Surrogate-model predictions for materials that may not exist (not calculations).

[ML-r2SCAN+rVV10] single-layer MoS2/Sb (01-12): W_ad (unrelaxed) = 0.36 J m-2
[an ML model of a learned potential] amorphous Si-Sc-O-N (cation ratio Si:Sc = 94:6, N/(N+O) = 0.4): specific mass = 2.68 g cm⁻³
[ML-r2SCAN] tetragonal Pt2Pd2Ni (space group I4/mmm, No. 139), neutral Pd vacancy, Pd-rich: energy of formation = 1.22 eV
[ML-r2SCAN+rVV10] monoclinic ZnSi5P (space group C2/m, No. 12), (20-1) surface, from the bulk band edges: ionization potential (IP) = 4.82 eV
[ML-r2SCAN with HSE06 band edges] Si (110)/RhIn interface, with Mo segregated at the interface (remark: this method failed a lab check): Φ_Bn = 0.61 eV
[ML-r2SCAN] tetragonal BiPd3Mn2Ti2 (space group P4/nmm, No. 129), Mn/Pd site exchange, charge: 0: antisite pair formation energy (nearby sites) = 0.27 eV
[ML-r2SCAN] Be4SeS3 (space group Pmn21): direction-averaged phonon thermal conductivity of the isotopically pure crystal at 300 K from the Boltzmann transport equation with r2SCAN = 60 W/(m K)
[ML-r2SCAN+rVV10] rhombohedral Pa3CaS8 (space group R-3m, No. 166): estimated bandgap = 0.00 eV
[ML-r2SCAN+rVV10 with HSE06 band edges] CoF2 (100) covered by NaInSe2 (10-14): valence band offset ΔE_v (positive if lower in CoF2) = 1.56 eV
[ML-r2SCAN] CaScO(BO3) (space group Pnma): high-frequency dielectric constant = 3.34
[ML-r2SCAN] monoclinic Zn3V2Hf2Tb4O18 (space group P21/c, No. 14): direction-averaged phonon thermal conductivity of the isotopically pure crystal at 300 K from the Boltzmann transport equation with r2SCAN = 2.18 W/(m K)
[ML-r2SCAN] orthorhombic Ca2Sr (space group Immm, No. 71): K_0 = 15.1 GPa